# Values estimated by a neural network for real and hypothetical materials

Crystal  Space group  Case  Method  Remark  Transition level above valence band (0/-1) [eV]
CZGS  Pmn2_1, no. 31  Cr_Zn center  ML-DFT-HSE06  further charges may be stable  1.4
ScAgCaS$_3$  P2$_1$/m, monoclinic  Ti-on-Ca substitution  ML-DFT-HSE06  further charges may be stable  1.5
Zn$_4$CdSe$_4$S  Imm2, orthorhombic  Cl-on-S substitution  ML-DFT-HSE06  further charges may be stable  2.4
CuCaTeO$_5$  C2/c, monoclinic  Li-on-Ca substitution  ML-DD-RSH-CAM  further charges may be stable  2.0
CdAg$_2$SiSSe$_3$  Cm, monoclinic  Si vacancy  ML-r2SCAN+rVV10 with HSE06 band edges  further charges may be stable  0.9
KYGa5Sb7Te20  C2  Y vacancy  ML-DFT-HSE06  further charges may be stable  0.1
LiLuF$_4$ (LuLF)  P2$_1$/c, monoclinic  Gd-on-Lu substitution  ML-r2SCAN with HSE06 band edges  further charges may be stable; 4f levels left out  9.0
barium tantalum fluoride BaTaF7  Pa-3  tungsten on the tantalum site (W_Ta)  ML-DD-RSH-CAM  further charges may be stable  8.0
GaAlP$_2$  I$\bar{4}$2d, tetragonal  P on the Ga site  ML-r2SCAN with HSE06 band edges  further charges may be stable  2.1
HfW$_2$O$_8$ (hafnium tungstate)  P2$_1$3, cubic  Tb-on-W substitution  ML-DFT-HSE06  further charges may be stable; 4f levels left out  2.4
Ta$_3$In$_2$Cl$_9$  C2/m, monoclinic  Ta vacancy  ML-r2SCAN+rVV10 with HSE06 band edges  further charges may be stable  0.4
Al$_7$BN$_8$  Cm, monoclinic  C-on-N substitution  ML-r2SCAN with HSE06 band edges  further charges may be stable  2.0